README: all listed values are machine-learned estimates of what the stated method would give and should not be cited as calculations or measurements. Some random noise has been added.

The ML-estimated r2SCAN number for the relaxed work of separation (cost per unit area of detaching the film, with the impurity on the more favourable face) of the Au(001)/VN(110) (rock salt structure) interface with S at an areal density of 12.7 nm^-2 (remark: not checked against measurements) is 0.5 J/m².
Property: pair stabilization energy (energy saved by combining two neutral defects into a neutral complex); system: one C atom in place of a host O atom and Zr substituting for Si in adjacent positions in the HfSiO4 lattice; ML-estimated HSE06 value: 1.1 eV.
Evaluating the binding energy (separated minus paired, all defects neutral) for Sr at a site normally held by W and the Nb_i defect side by side in WSe2 (P63/mmc) with ML-estimated HSE06 gives 2.3 eV.
For a system consisting of Ag(001) bonded to SnO2(110) (rutile structure) with 1.2e15 atoms/cm² of C in between (remark: this method failed a lab check: a work of adhesion's change between two substrates), the ML-estimated r2SCAN+rVV10 separation energy per unit area (after relaxation, impurity kept on the side that minimizes the energy) is about 0.8 J/m².
ML-estimated r2SCAN+rVV10 puts the relaxed interfacial work of separation for Y(0001)/Ta2C(01-11) (anti-CdI2 structure) with 1.17 ML of Cl between film and substrate (remark: this method has passed no lab check, and failed one on pairs that react) at about 0.8 J/m².
With the ML-estimated r2SCAN functional, the segregation energy for a single Te atom replacing Ge at the CaGe/Ge(001) interface (remark: an idealized interface) works out to about -2.61 eV.
Here the pairing energy (isolated neutral defects minus neutral pair, positive if bound) for Si (Fd-3m) with Cr at a site normally held by Si sitting right next to an extra Cu atom between lattice sites is given by ML-estimated HSE06 as 2.59 eV.
The ML-estimated r2SCAN+rVV10 number for the relaxed separation energy per unit area of a layer of Ta(110) on a substrate of TiN(110) (rock salt structure) with a sheet density of 1.2e15 B atoms per cm² sandwiched between them (remark: this method has passed no lab check, and failed one on pairs that react) is 3.7 J/m².
The short answer is that the ML-estimated HSE06 pair binding energy for the Sn_Si substitutional defect immediately neighbouring Pt at an interstitial site in SiGe (remark: all defects neutral) is 0.5 eV.
The relaxed film-substrate work of separation obtained with ML-estimated r2SCAN for the interface between In(101) and VC(001) (rock salt structure) containing 4.7e14 N atoms per square centimetre (remark: not checked against measurements) is about 0.58 J/m2.
The interfacial dopant segregation energy that ML-estimated r2SCAN assigns to a substitutional N atom at the interface that SiGe(001) forms with V5Si3 (remark: an idealized interface) is about -3.40 eV.
